## wolframite-structured MgWO<sub>4</sub>(010)–CuPd(110) interface
ML-r²SCAN+rVV10 with HSE06 band edges results
n-type barrier height: 1.14 eV

## scheelite-structured CaMoO<sub>4</sub>(001)–Cu(111) interface
ML-r²SCAN+rVV10 with HSE06 band edges results
n-type barrier height: 0.60 eV

## spinel-structured MgGa<sub>2</sub>O<sub>4</sub>(001)–V(110) interface
ML-r²SCAN+rVV10 with HSE06 band edges results
n-type barrier height: 0.73 eV

## scheelite-structured SrMoO<sub>4</sub>(112)–Cu(001) interface
ML-r²SCAN+rVV10 with HSE06 band edges results
n-type barrier height: 0.92 eV

## X1 oxyorthosilicate-structured La<sub>2</sub>SiO<sub>5</sub>(100)–CoAl(110) interface
ML-r²SCAN+rVV10 with HSE06 band edges results
n-type barrier height: 2.69 eV

## spinel-structured ZnAl<sub>2</sub>O<sub>4</sub>(001)–Cu(111) interface
ML-r²SCAN+rVV10 with HSE06 band edges results
n-type barrier height: 2.64 eV

## W(110) on SrHfO3(001) (orthorhombic perovskite structure)
ML-r²SCAN+rVV10 with HSE06 band edges results
n-type barrier height: 1.54 eV

## rock salt-structured NaF(001)–Cu(001) interface
ML-r²SCAN+rVV10 with HSE06 band edges results
n-type barrier height: 3.98 eV

## berlinite-structured GaPO<sub>4</sub>(01−12)–Tl(0001) interface
ML-r²SCAN+rVV10 with HSE06 band edges results
n-type barrier height: 2.37 eV

## BaO-terminated cubic perovskite-structured BaZrO<sub>3</sub>(001)–Tl(0001) interface
ML-r²SCAN+rVV10 with HSE06 band edges results
n-type barrier height: 1.87 eV

## rock salt-structured LiF(001)–Ta(110) interface
ML-r²SCAN+rVV10 with HSE06 band edges results
n-type barrier height: 5.02 eV

## SiC(11−20) (4H type)–W(110) interface
ML-r²SCAN+rVV10 with HSE06 band edges results
n-type barrier height: 1.39 eV